These calculated values have been blurred a little, so none is exact.

Estimated pairing energy for neutral pair from neutral constituents (positive = bound) for a defect pair of an oxygen vacancy and an oxygen vacancy in α-quartz germanium(IV) oxide (approximate HSE): about -0.01 eV.
Our approximate r²SCAN estimate of the pairing energy for C(N)′ + C(N)′ → (C(N)–C(N))′′ (positive = bound) for a defect pair of a carbon dopant on a nitrogen site and a carbon dopant on a nitrogen site in sinoite (disilicon dinitride oxide) is about -0.38 eV.
Entry for Mg substituting for Ge or Si at the Si0.5Ge0.5/Si(111) heterointerface (2D concentration of 0.65×10¹⁴ atoms per cm²) (remark: the alloy is an ordered stand-in): approximate r²SCAN segregation energy relative to bulk silicon = -0.5 eV.
The table lists the approximate PBE0 pairing energy for F(O)^• + H(i)′ → (F(O)–H(i))^× (positive = bound) for a defect pair of a fluorine dopant on an oxygen site and an interstitial hydrogen atom in cubic scandium sesquioxide (Ia-3, cubic) as 0.49 eV.
In this work, the pairing energy for Al(Ge)^× + F(O)^• → (Al(Ge)–F(O))^• (positive = bound) for a defect pair of an aluminum dopant on a germanium site and a fluorine dopant on an oxygen site in hexagonal germanium(IV) oxide at the approximate HSE level is 0.67 eV.
Result for V(La)-mediated Be(La) diffusion in La2O3 (lanthanum sesquioxide) (P-3m1, trigonal, hexagonal, q = -4) (remark: The guest and the vacancy have formal charges of one sign, so they may repel, and be kept together only by the definition), approximate r²SCAN level, energy of the highest saddle point for an impurity jump: about 0.7 eV.
For Ga- or In-site Mg at the In0.25Ga0.75As-on-GaAs(001) interface (2D concentration of 1.56×10¹⁴ atoms per cm²), the approximate r²SCAN substitutional impurity energy on the gallium site in the bulk region of In0.25Ga0.75As, referenced to the principal interface site is 0.0 eV.
Property: valence band offset of KTaO3 with respect to LaAl0.5Ga0.5O3; system: the potassium tantalate/LaGa0.5Al0.5O3 heterojunction on a (001) SrTiO3 substrate; approximate dielectric-dependent hybrid+SOC value: about -0.34 eV.
